Approximate values from a learned model for materials that may not exist:

Q: What does ML-r²SCAN+U and HSE06 give for tetragonal Be3Co2O4Cl2 (space group #139)?
A: The static dielectric constant is 6.7.

Task: estimate the ML-DFT-r2SCAN result for tetragonal Al2SnGeAs4 (space group #82).
Answer: static dielectric constant 15.0

Q: What does ML-r²SCAN+U give for triclinic PbFeNpO6 (lead iron neptunium oxide) (space group #2)?
A: The static dielectric constant is 24.3.

Q: What does ML-r²SCAN+U and HSE06 give for monoclinic MgZn2CrSnF13 (space group #15)?
A: The static dielectric constant is 6.02.

Q: What does ML-r²SCAN+U and HSE06 give for rhombohedral NiIn2TiO6 (nickel indium titanium oxide) (space group #146)?
A: The static dielectric constant is 17.1.

Task: estimate the ML-r²SCAN+U and HSE06 result for AgIn(SO4)2 (space group P21/m).
Answer: static dielectric constant 7.6

Task: estimate the ML-DFT-r2SCAN result for monoclinic hafnium oxyphosphate (space group #12).
Answer: static dielectric constant 8.9

Task: estimate the ML-r²SCAN and r²SCAN+rVV10 result for triclinic C8H12Cl4N4S2Zn (space group #2).
Answer: static dielectric constant 4.84

Q: What does ML-HSEsol give for Hf6Sc2In4O21 (space group P-1)?
A: The static dielectric constant is 20.2.

Q: What does ML-DFT-r2SCAN give for triclinic La2SiGeO7 (space group #2)?
A: The static dielectric constant is 13.9.

Task: estimate the ML-B3LYP result for monoclinic SrZn2O3 (strontium zinc oxide) (space group #9).
Answer: static dielectric constant 10.9

Q: What does ML-HSEsol give for monoclinic BaBiScHfTe6 (space group #7)?
A: The static dielectric constant is 28.5.